Compound & Space group & Case & Theory & Remark & Result \\
\hline
Sr$_3$Al$_2$Te$_6$ & C2/c & (11$\bar{1}$) slab, from the bulk band edges & ML-r2SCAN+rVV10 & - & ionization potential 4.99 eV \\
Ni$_5$Ta$_3$O$_{12}$ & Cc & - & ML-r2SCAN+U & - & hole mass 9.8 m_e \\
CuSe$_2$/Si(100), with Sr segregation & - & - & ML-DFT (r2SCAN) & - & interface energy -0.29 J/m² \\
Al(111) bonded to Li$_3$PO$_4$(010) (lithiophosphate structure) & - & - & ML-r2SCAN+rVV10 with HSE06 band edges & - & electron barrier 3.48 eV \\
KMnP2O7 & P21/c & - & ML-hybrid DFT (HSE06) & - & predicted band gap 3.14 eV \\
Cr(110) bonded to SiC(10$\bar{1}$0) (4H structure) & - & - & ML-r2SCAN+rVV10 with HSE06 band edges & - & electron barrier 1.51 eV \\
In3TeCl7 & P3m1 & - & ML-r2SCAN+rVV10 & - & mean electron mass 0.48 electron masses \\
Ti$_9$Ga$_4$Fe$_3$Sb$_2$ & P312 & - & ML-DFT (r2SCAN) & - & bulk modulus 118 GPa \\
Co$_2$FeAl(111) (Fm$\bar{3}$m) on CaSnO$_3$(01$\bar{1}$2) (R$\bar{3}$) & - & - & ML-r2SCAN+rVV10 & this method failed a lab check & work of separation 2.14 J/m² \\
CuZn(110) bonded to B-terminated ReB$_2$(0001) (rhenium diboride structure) & - & - & ML-r2SCAN+rVV10 & this method failed a lab check & work of separation 2.21 J/m² \\
In$_{0.125}$Al$_{0.5625}$Ga$_{0.3125}$N/Al$_x$Ga$_{1-x}$N (x = 0.0625) heterojunction, pseudomorphic on GaN(0001) & - & - & ML-HSE06+SOC & this method failed a lab check & hole barrier from the first layer into the second -0.18 eV \\
Be$_3$PoTe$_2$ & Imm2 & - & ML-hybrid DFT (HSE06) & - & electronic permittivity 7.40 \\